We used a machine-learned model to estimate what the named method would give for every value below; these are not calculations or measurements. Some random noise has been added.

For In(101) deposited over N at a dose of 9.2e14 cm^-2 on Hf-ended aluminium diboride-type HfB2(0001) (remark: this method has passed no lab check, and failed one on pairs that react), the relaxed separation work at the ML-r2SCAN+rVV10 level of theory is 1.03 J/m².
What does ML-HSE06 give for the pair binding energy of interstitial B taken up by an empty O lattice site in La2O3 (remark: all defects neutral)? about 2.1 eV.
The pairing energy (isolated neutral defects minus neutral pair, positive if bound) obtained with ML-HSE06 for substitutional N on the F site in the first coordination shell of the N-on-F substitution in CaF2 (Fm-3m) is 6.26 eV.
The entry for the Al_Si substitutional defect at the buried interface of Ni3Sn4-covered Si(001) (remark: an idealized interface) records the ML-r2SCAN dopant segregation energy (best interface site relative to the semiconductor interior, negative if the interface is preferred) as -1.5 eV.
Our ML-HSE06 estimate of the neutral-pair binding energy (positive when the pair is more stable than its separate neutral parts) for substitutional Bi on the Si site adjacent to a single Pd interstitial in hafnon, HfSiO4 is about 1.9 eV.
For the trapping energy (energy released when the neutral cluster binds one more neutral interstitial) for the Nb_i defect bound to a vacancy whose nearest neighbours include three Al in germanium, the ML-HSE06 value is 2.20 eV.
Within ML-HSE06, the defect-defect binding energy for the C interstitial paired with Cl at an interstitial site at nearest-neighbour distance in fluorite CeO2 (remark: all defects neutral) comes to 1.82 eV.
In this work, the binding energy (cost of moving the two defects far apart, all species neutral) for Re on the Ge sublattice with a single Y atom replacing Si as its nearest neighbour in SiGe (F-43m) at the ML-HSE06 level is 2.2 eV.
Modelling Rh(001) deposited over an amount of H equivalent to 0.40 ML on fluorite-type CaF2(111) (remark: this method failed a lab check: a work of adhesion's change between two substrates) with ML-r2SCAN+rVV10, one finds that the work of adhesion (energy per area to part the interface into relaxed surfaces, leaving the impurity where the energy is lower) is 0.4 J/m².
Result for a defect pair in GeO2 (P3121) with substitutional In on the Ge site next to substitutional As on the O site (remark: all defects neutral), ML-HSE06 level, pairwise binding energy: 1.95 eV.
When substitutional Sn at the buried interface of GdSi-covered Si(110) (remark: an idealized interface) is treated with ML-r2SCAN, the dopant segregation energy (positive if the dopant prefers the semiconductor interior to every interface site) is -1.15 eV.
For an interface holding C at 0.38 monolayer coverage between Na(110) and TaN-ended ε-TaN-type TaN(0001) (remark: this method has passed no lab check, and failed one on pairs that react), the relaxed work of separation (impurity left on the energetically preferred surface) at the ML-r2SCAN+rVV10 level of theory is 1.84 J/m².
